Gd4Sc6TaSb2Te10 (space group C2/m) by ML-r²SCAN => imaginary part of the dielectric constant due to interband transitions at 1.5 eV 7.3
Zr3Rh2CuGaAl2 (space group Amm2) by ML-r²SCAN => imaginary part of the dielectric constant due to interband transitions at 1.5 eV 34.5
La2NiPt3Pd4 (space group P-4m2) by ML-r²SCAN => imaginary part of the dielectric constant due to interband transitions at 1.5 eV 29.2
Co6Si2Zn (space group C2/m) by ML-r²SCAN => imaginary part of the dielectric constant due to interband transitions at 1.5 eV 25.7
ZrAu6Zn5 (space group Cmmm) by ML-r²SCAN => imaginary part of the dielectric constant due to interband transitions at 1.5 eV 36.5
ScCo2NiBi2N3 (space group P42/mmc) by ML-r²SCAN => imaginary part of the dielectric constant due to interband transitions at 1.5 eV 17.4
Ta2PtGa3 (space group P63/mmc) by ML-r²SCAN => imaginary part of the dielectric constant due to interband transitions at 1.5 eV 24.1
Nb6WCo (space group I4/mmm) by ML-r²SCAN => imaginary part of the dielectric constant due to interband transitions at 1.5 eV 38.3
ZnAs2Pt (space group R-3c) by ML-r²SCAN => imaginary part of the dielectric constant due to interband transitions at 1.5 eV 21.5
Rh5AuGa6 (space group Immm) by ML-r²SCAN => imaginary part of the dielectric constant due to interband transitions at 1.5 eV 17.3
Hf2Te3 (space group P21/m) by ML-r²SCAN => imaginary part of the dielectric constant due to interband transitions at 1.5 eV 10.6
YInS (space group Pmmn) by ML-r²SCAN => imaginary part of the dielectric constant due to interband transitions at 1.5 eV 13.8
Mo2CoGa3 (space group P4132) by ML-r²SCAN => imaginary part of the dielectric constant due to interband transitions at 1.5 eV 27.7
Ge2Sb (space group I4/mmm) by ML-r²SCAN => imaginary part of the dielectric constant due to interband transitions at 1.5 eV 44.9
CrRhAl2 (space group Fm-3m) by ML-r²SCAN => imaginary part of the dielectric constant due to interband transitions at 1.5 eV 13.2
V5CoCuAg8S4 (space group I4/mmm) by ML-r²SCAN => imaginary part of the dielectric constant due to interband transitions at 1.5 eV 22.2
PdAu5Zn6 (space group P4/mmm) by ML-r²SCAN => imaginary part of the dielectric constant due to interband transitions at 1.5 eV 3.32
Ga5Fe4 (space group I4/mmm) by ML-r²SCAN => imaginary part of the dielectric constant due to interband transitions at 1.5 eV 25.3
Sr3Mn2Ga6Sn6B4 (space group C2/m) by ML-r²SCAN => imaginary part of the dielectric constant due to interband transitions at 1.5 eV 29.6
Rh5CuAl4 (space group P4/mmm) by ML-r²SCAN => imaginary part of the dielectric constant due to interband transitions at 1.5 eV 22.9
Y3AuGa3Ge2 (space group P-62m) by ML-r²SCAN => imaginary part of the dielectric constant due to interband transitions at 1.5 eV 28.3
CaMg3Te5S (space group Cmmm) by ML-r2SCAN+rVV10 => imaginary part of the dielectric constant due to interband transitions at 1.5 eV 2.13
Co2IrSb6 (space group P-31m) by ML-r²SCAN => imaginary part of the dielectric constant due to interband transitions at 1.5 eV 18.5
Nb5Fe3Ag14Pd7O7 (space group Fm-3m) by ML-r²SCAN => imaginary part of the dielectric constant due to interband transitions at 1.5 eV 23.5
Sr2RhPt3Ga4 (space group P4/mbm) by ML-r²SCAN => imaginary part of the dielectric constant due to interband transitions at 1.5 eV 24.4
LaScSn2Al2 (space group P-3m1) by ML-r²SCAN => imaginary part of the dielectric constant due to interband transitions at 1.5 eV 25.0
Sr2Ag5Ga12 (space group R-3m) by ML-r²SCAN => imaginary part of the dielectric constant due to interband transitions at 1.5 eV 43.6
Nb3CoIr12Pt6Rh2 (space group P4/mmm) by ML-r²SCAN => imaginary part of the dielectric constant due to interband transitions at 1.5 eV 47.9
LaNb8CuGePt (space group I4/mmm) by ML-r²SCAN => imaginary part of the dielectric constant due to interband transitions at 1.5 eV 36.5
Y2SnTe (space group P4/mmm) by ML-r2SCAN+rVV10 => imaginary part of the dielectric constant due to interband transitions at 1.5 eV 12.7
Cu11Sb (space group P21/c) by ML-r²SCAN => imaginary part of the dielectric constant due to interband transitions at 1.5 eV 18.3
ScPtAg5 (space group P4/mmm) by ML-r²SCAN => imaginary part of the dielectric constant due to interband transitions at 1.5 eV 20.5